Rough figures, taken from calculations and perturbed at random

formula & space group & case & functional & remark & result \\
\hline
monoclinic HfO2 & P21/c & Sc replacing a Hf atom next to a Sr_Hf substitution & approximate HSE06 & the host may rearrange around Sc_Hf–Sr_Hf(0); the host may rearrange around Sr_Hf(+1) & binding energy (positive if they attract) (Sc_Hf(-1) + Sr_Hf(+1) → Sc_Hf–Sr_Hf(0)) 1.05 eV \\
Hf0.5Zr0.5O2 in hafnia's polar orthorhombic form, with Hf and Zr in alternate (001) planes & - & complex of the La-on-Hf substitution and substitutional C on the O site at nearest-neighbour separation & approximate HSE06 & - & energy lowering upon pairing, C_O(+2) + La_Hf(-1) → C_O–La_Hf(+1) 0.7 eV \\
C & Fd-3m & B_C-Be_C complex & approximate HSE06 & - & charge-conserving binding energy for B_C(-1) + Be_C(0) → B_C–Be_C(-1) 1.62 eV \\
beta-Si3N4 & - & Si_N-O_i pair & approximate HSE06 & Si_N–O_i(+3) can rearrange into a lower defect; the host may rearrange around Si_N–O_i(+3); Si_N–O_i can rearrange into a lower defect & pair binding energy at total charge +3 5.06 eV \\
α-quartz SiO2 & - & Mg at a Si site paired with a Li_i interstitial & approximate HSE06 & the host may rearrange around Mg_Si–Li_i(+2); the host may rearrange around Mg_Si(+1); a lower state of Mg_Si(+1) may be missing & binding energy of the complex formed via Mg_Si(+1) + Li_i(+1) → Mg_Si–Li_i(+2) -0.05 eV \\
diamond-cubic Ge & Fd-3m & arsenic in place of one germanium atom paired with silicon substituting for germanium & approximate HSE06 & - & binding energy (positive if they attract) (Fermi level at the valence band's top) 0.03 eV \\
wurtzite ZnO & - & Li_Zn substitutional defect and the Li_Zn substitutional defect on neighbouring sites & approximate HSE06 & a level of Li_Zn(0) may be missing; Li_Zn probably holds its hole too weakly here & charge-conserving binding energy for Li_Zn(0) + Li_Zn(0) → Li_Zn–Li_Zn(0) 0.27 eV \\
h-BN & P63/mmc & Al_B-O_N complex & approximate HSE06 & - & binding energy (positive if they attract) (between neutral defects) 2.41 eV \\